{"compound": "Ga5Co", "space_group": "Cmmm", "method": "ML-DFT (r2SCAN)", "N(EF) [per eV per atom]": 0.31}
{"compound": "Sc7MoN8", "space_group": "P4/mmm", "method": "ML-DFT (r2SCAN)", "N(EF) [per eV per atom]": 0.11}
{"compound": "MgGeThO", "space_group": "P4/nmm", "method": "ML-r2SCAN+rVV10", "N(EF) [per eV per atom]": 0.13}
{"compound": "YbPdAl2", "space_group": "Cmcm", "method": "ML-DFT (r2SCAN)", "N(EF) [per eV per atom]": 0.9}